# Output of a DFT surrogate (not calculations)

Formula & Space group & System & Functional & Remark & Result \\
\hline
Im$\bar{3}$m K(110) deposited on P4$_{2}$/mnm SnO$_{2}$(101) & - & - & ML-r2SCAN+rVV10 with HSE06 band edges & this method failed a lab check & electron barrier -0.34 eV \\
Mo3Lu on amorphous Al2O3 & - & - & ML-r2SCAN & a learned potential made the glass; this method failed a lab check & effective work function 3.57 eV \\
Al8Zn2SCl8O8 & Pmm2 & - & ML-r2SCAN+rVV10 & - & hole mass 2.35 m_e \\
Os$_{3}$La/amorphous HfO$_{2}$ & - & - & ML-r2SCAN & a learned potential made the glass & unrelaxed work of separation 2.57 J/m² \\
amorphous Ti61Te39 oxide & - & - & ML-r2SCAN with HSE06's shift & a learned potential made the glass; this method failed a lab check & estimated Tauc gap 3.65 eV \\
monoclinic Ge15 O32 Pt1 & #5 & - & ML-r2SCAN & - & electron effective mass 0.87 m_e \\
β-Al$_{0.75}$In$_{0.25}$GaO$_{3}$–β-Al$_{1.5}$Ga$_{0.5}$O$_{3}$ heterointerface on β-Al$_{0.5}$In$_{0.25}$Ga$_{1.25}$O$_{3}$(001) & - & - & an ML model of a dielectric-dependent hybrid+SOC & this method failed a lab check & electron barrier from the first layer into the second 0.79 eV \\
Zr$_{3}$Au on an InGaAs$_{2}$(001) substrate & - & - & ML-r2SCAN & - & interface energy -0.68 J/m² \\
C2/m In$_{2}$Si$_{2}$O$_{7}$(110) grown on Pnnm RuP$_{2}$(010) & - & - & ML-r2SCAN+rVV10 with HSE06 band edges & - & valence offset (film less substrate) -2.94 eV \\
triclinic C$_{20}$H$_{18}$CdN$_{8}$O$_{10}$ & #2 & (011) surface & ML-r2SCAN+rVV10 & - & surface energy 0.20 J/m2 \\
monoclinic C3 Co3 Mo4 P2 Ta2 & #8 & - & ML-r2SCAN & - & plasma frequency 2.27 eV \\
MgCo3Ni7Rh12O32 & Pc & at 300 K & ML-r2SCAN+U & - & isotopically pure lattice thermal conductivity 16.7 W/(m K) \\
ErZn$_{12}$ on a ZnO(0001) substrate & - & - & ML-r2SCAN with HSE06 band edges & this method failed a lab check; 4f levels left out & electron barrier -0.63 eV \\
ZrAl4C4 & P63mc & neutral Al vacancy, Al-rich & ML-r2SCAN & - & formation energy 3.72 eV \\
monoclinic Al12 Ga1 Y16 & #8 & - & ML-r2SCAN & - & plasma frequency 1.48 eV \\
Dy3TaO7 & C2221 & - & ML-r2SCAN+rVV10 & - & shear modulus 89 GPa \\
trigonal Ag1 Ga1 In1 Mg1 & #164 & - & ML-r2SCAN & - & plasma frequency 6.20 eV \\
triclinic Al6 Gd1 In17 O36 & #1 & - & ML-HSE06 & - & estimated band gap 3.32 eV \\
orthorhombic Ba1 Na1 Sn1 & #62 & - & ML-r2SCAN+rVV10 & - & formation energy -0.54 eV/atom \\
4H-SiC channel with an amorphous Si$_{0.7}$B$_{0.3}$O$_{1.85}$ dielectric & - & - & ML-r2SCAN with hybrid band edges & a learned potential made the glass; this method failed a lab check & electron barrier 3.39 eV \\
trigonal B2 K3 La1 O6 & #164 & - & ML-r2SCAN & - & electron effective mass 0.61 m_e \\
hexagonal N1 S1 Zr2 & #194 & (21$\bar{3}$0) surface & ML-r2SCAN & - & surface energy 1.58 J/m2 \\
Re(0001) in contact with ZnTiO$_{3}$(0001) & - & - & ML-r2SCAN+rVV10 & this method failed a lab check & work of separation 1.29 J/m² \\
Th5ZrSb5 & I41/amd & - & ML-r2SCAN & - & estimated band gap 0.00 eV \\